Predictions of a model fitted to DFT for possibly hypothetical materials (not simulated directly)

Task: estimate the ML model of the study of adsorption in HSE06+D4 (starting from r²SCAN+rVV10's structures) result for the (120) surface of Zn4Te3S [Pmm2].
Answer: E<sub>ads</sub> of CO (HSE06+D4) -0.4 eV

Task: estimate the ML-RPBE result for a (110)-oriented surface of PrHoMg<sub>2</sub>Sn<sub>2</sub> intermetallic [I4mm, no. 107].
Answer: RPBE-calculated carbon adsorption energy ΔE_C* 2.6 eV

Task: estimate the ML-DFT (r2SCAN) result for a (100)-oriented surface of MoNi<sub>4</sub>Ge (molybdenum nickel germanide) [C2/m, no. 12].
Answer: H adsorption energy (r2SCAN) -0.8 eV

Q: What does ML-DFT (r2SCAN) give for a (110)-oriented surface of YbSiO<sub>3</sub> [Pm-3m, no. 221]?
A: The H adsorption energy (r2SCAN) is -0.6 eV.

Task: estimate the ML model of the study of adsorption in HSE06 (starting from r²SCAN's structures) result for a (11-20)-oriented surface of Y<sub>3</sub>Mg<sub>3</sub>IrCuAg [P-6, no. 174].
Answer: HSE06 adsorption energy of H -0.9 eV

Task: estimate the ML model of the study of adsorption in HSE06+D4 (starting from r²SCAN's structures) result for a (001)-oriented surface of ScTiZnAl intermetallic [I-4m2, no. 119].
Answer: HSE06+D4 adsorption energy of hydrogen -1.0 eV

Q: What does ML-RPBE give for the (110) surface of HfIr3 [Pm-3m]?
A: The RPBE-calculated oxygen adsorption energy ΔE_O* is -0.5 eV.

Q: What does an ML model of the study of adsorption in HSE06+D4 (starting from r²SCAN's structures) give for a (0001)-oriented surface of P<sub>3</sub>SnPt<sub>2</sub> [P6/mmm, no. 191]?
A: The HSE06+D4 adsorption energy of hydrogen is -0.5 eV.

Task: estimate the ML model of the study of adsorption in HSE06 (starting from r²SCAN+rVV10's structures) result for a (01-12)-oriented surface of In<sub>5</sub>AsTe<sub>4</sub> [R-3m, no. 166].
Answer: HSE06 adsorption energy of H 0.1 eV

Task: estimate the ML-RPBE result for a (110)-oriented surface of Ca<sub>3</sub>Be<sub>9</sub>N<sub>8</sub> (calcium beryllium nitride) [I4/mmm, no. 139].
Answer: RPBE-calculated hydrogen adsorption energy ΔE_H* 0.1 eV

Task: estimate the ML model of the study of adsorption in HSE06+D4 (starting from r²SCAN's structures) result for a (30-31)-oriented surface of scandium disilicide [P6/mmm, no. 191].
Answer: HSE06+D4 adsorption energy of nitrogen -0.9 eV

Q: What does ML-RPBE give for the (10-1) surface of LaScC2 [P21/m]?
A: The RPBE-calculated hydrogen adsorption energy ΔE_H* is -0.7 eV.